{"compound": "melt-quenched amorphous Ge–Te–S (35 at.% Ge, 41 at.% Te and 24 at.% S)", "method": "ML-r2SCAN with HSE06's shift", "remark": "a learned potential made the glass; this method failed a lab check", "estimated Tauc gap [eV]": 0.70}
{"compound": "melt-quenched amorphous TiZrNbOx (Ti:Zr:Nb = 58:27:15)", "method": "ML-r2SCAN with HSE06's shift", "remark": "a learned potential made the glass; this method failed a lab check", "estimated Tauc gap [eV]": 4.12}
{"compound": "melt-quenched amorphous gallium strontium oxide (Sr/(Ga+Sr) = 0.19)", "method": "ML-r2SCAN with HSE06's shift", "remark": "a learned potential made the glass; this method failed a lab check", "estimated Tauc gap [eV]": 3.57}
{"compound": "melt-quenched amorphous SiHfPOx (Si:Hf:P = 60:23:17)", "method": "ML-r2SCAN with HSE06's shift", "remark": "a learned potential made the glass; this method failed a lab check", "estimated Tauc gap [eV]": 6.49}
{"compound": "amorphous Sb28S49Se23", "method": "ML-r2SCAN with HSE06's shift", "remark": "a learned potential made the glass; this method failed a lab check", "estimated Tauc gap [eV]": 1.47}
{"compound": "melt-quenched amorphous La-B-Pb-Ca-O-N (cation ratio La:B:Pb:Ca = 62:23:10:5, N/(N+O) = 0.55)", "method": "ML-r2SCAN with HSE06's shift", "remark": "a learned potential made the glass; this method failed a lab check", "estimated Tauc gap [eV]": 2.73}
{"compound": "melt-quenched amorphous Ge–Si–Sb–Te (39 at.% Ge, 31 at.% Si, 6 at.% Sb and 24 at.% Te)", "method": "ML-r2SCAN with HSE06's shift", "remark": "a learned potential made the glass; this method failed a lab check", "estimated Tauc gap [eV]": 0.54}
{"compound": "a-Hf–Ga–Ge (42 at.% Hf, 32 at.% Ga and 26 at.% Ge)", "method": "ML-r2SCAN with HSE06's shift", "remark": "a learned potential made the glass; this method failed a lab check", "estimated Tauc gap [eV]": 2.42}
{"compound": "melt-quenched amorphous germanium titanium oxide (Ge0.91Ti0.09O2)", "method": "ML-r2SCAN with HSE06's shift", "remark": "a learned potential made the glass; this method failed a lab check", "estimated Tauc gap [eV]": 5.01}
{"compound": "melt-quenched amorphous Al-Hf-Ga-Ba-O-N (cation ratio Al:Hf:Ga:Ba = 45:29:14:12, N/(N+O) = 0.14)", "method": "ML-r2SCAN with HSE06's shift", "remark": "a learned potential made the glass; this method failed a lab check", "estimated Tauc gap [eV]": 4.46}
{"compound": "melt-quenched amorphous Ga–Se–S (17 at.% Ga, 34 at.% Se and 49 at.% S)", "method": "ML-r2SCAN with HSE06's shift", "remark": "a learned potential made the glass; this method failed a lab check", "estimated Tauc gap [eV]": 1.51}
{"compound": "melt-quenched amorphous B-Si-La-O-N (cation ratio B:Si:La = 54:38:8, N/(N+O) = 0.26)", "method": "ML-r2SCAN with HSE06's shift", "remark": "a learned potential made the glass; this method failed a lab check", "estimated Tauc gap [eV]": 5.37}
{"compound": "amorphous Zr62Ti25Nb13 oxide", "method": "ML-r2SCAN with HSE06's shift", "remark": "a learned potential made the glass; this method failed a lab check", "estimated Tauc gap [eV]": 4.30}
{"compound": "melt-quenched amorphous NbZrAlTaOx (Nb:Zr:Al:Ta = 49:35:9:7)", "method": "ML-r2SCAN with HSE06's shift", "remark": "a learned potential made the glass; this method failed a lab check", "estimated Tauc gap [eV]": 4.32}
{"compound": "melt-quenched amorphous TaSrTiGeOx (Ta:Sr:Ti:Ge = 50:25:22:3)", "method": "ML-r2SCAN with HSE06's shift", "remark": "a learned potential made the glass; this method failed a lab check", "estimated Tauc gap [eV]": 4.50}
{"compound": "melt-quenched amorphous Si-Al-Zr-B-O-N (cation ratio Si:Al:Zr:B = 42:23:23:12, N/(N+O) = 0.05)", "method": "ML-r2SCAN with HSE06's shift", "remark": "a learned potential made the glass; this method failed a lab check", "estimated Tauc gap [eV]": 5.25}
{"compound": "amorphous W65Bi35 oxide", "method": "ML-r2SCAN with HSE06's shift", "remark": "a learned potential made the glass; this method failed a lab check", "estimated Tauc gap [eV]": 3.89}
{"compound": "melt-quenched amorphous Sn–Ge–Si (11 at.% Sn, 47 at.% Ge and 42 at.% Si)", "method": "ML-r2SCAN with HSE06's shift", "remark": "a learned potential made the glass; this method failed a lab check", "estimated Tauc gap [eV]": 0.67}
{"compound": "melt-quenched amorphous Sb–Te–S (36 at.% Sb, 12 at.% Te and 52 at.% S)", "method": "ML-r2SCAN with HSE06's shift", "remark": "a learned potential made the glass; this method failed a lab check", "estimated Tauc gap [eV]": 1.40}
{"compound": "melt-quenched amorphous TaMgOx (Ta:Mg = 67:33)", "method": "ML-r2SCAN with HSE06's shift", "remark": "a learned potential made the glass; this method failed a lab check", "estimated Tauc gap [eV]": 4.84}
{"compound": "melt-quenched amorphous zirconium titanium germanium oxide (Ti/(Zr+Ti+Ge) = 0.34, Ge/(Zr+Ti+Ge) = 0.19)", "method": "ML-r2SCAN with HSE06's shift", "remark": "a learned potential made the glass; this method failed a lab check", "estimated Tauc gap [eV]": 4.38}
{"compound": "melt-quenched amorphous ZrAlLaOx (Zr:Al:La = 36:36:28)", "method": "ML-r2SCAN with HSE06's shift", "remark": "a learned potential made the glass; this method failed a lab check", "estimated Tauc gap [eV]": 5.44}
{"compound": "melt-quenched amorphous zirconium lanthanum boron oxide (La/(Zr+La+B) = 0.13, B/(Zr+La+B) = 0.09)", "method": "ML-r2SCAN with HSE06's shift", "remark": "a learned potential made the glass; this method failed a lab check", "estimated Tauc gap [eV]": 5.16}
{"compound": "melt-quenched amorphous Ge–Sb–Te–Se (24 at.% Ge, 16 at.% Sb, 39 at.% Te and 21 at.% Se)", "method": "ML-r2SCAN with HSE06's shift", "remark": "a learned potential made the glass; this method failed a lab check", "estimated Tauc gap [eV]": 0.77}
{"compound": "melt-quenched amorphous Zn–Ga–Sb–Se (41 at.% Zn, 21 at.% Ga, 8 at.% Sb and 30 at.% Se)", "method": "ML-r2SCAN with HSE06's shift", "remark": "a learned potential made the glass; this method failed a lab check", "estimated Tauc gap [eV]": 1.22}
{"compound": "amorphous Mo45Bi31Ge24 oxide", "method": "ML-r2SCAN with HSE06's shift", "remark": "a learned potential made the glass; this method failed a lab check", "estimated Tauc gap [eV]": 3.87}
{"compound": "melt-quenched amorphous As–Se–S (4 at.% As, 23 at.% Se and 73 at.% S)", "method": "ML-r2SCAN with HSE06's shift", "remark": "a learned potential made the glass; this method failed a lab check", "estimated Tauc gap [eV]": 2.11}
{"compound": "melt-quenched amorphous lanthanum hafnium oxide (Hf/(La+Hf) = 0.23)", "method": "ML-r2SCAN with HSE06's shift", "remark": "a learned potential made the glass; this method failed a lab check", "estimated Tauc gap [eV]": 5.11}
{"compound": "melt-quenched amorphous AlBYSiOx (Al:B:Y:Si = 36:32:25:7)", "method": "ML-r2SCAN with HSE06's shift", "remark": "a learned potential made the glass; this method failed a lab check", "estimated Tauc gap [eV]": 6.39}
{"compound": "amorphous Al74Zr15Ba11 oxide", "method": "ML-r2SCAN with HSE06's shift", "remark": "a learned potential made the glass; this method failed a lab check", "estimated Tauc gap [eV]": 5.66}
{"compound": "amorphous Ga21As21Sb6Ni52", "method": "ML-r2SCAN with HSE06's shift", "remark": "a learned potential made the glass; this method failed a lab check", "estimated Tauc gap [eV]": 2.31}
{"compound": "amorphous Ta54Mo46 oxide", "method": "ML-r2SCAN with HSE06's shift", "remark": "a learned potential made the glass; this method failed a lab check", "estimated Tauc gap [eV]": 4.06}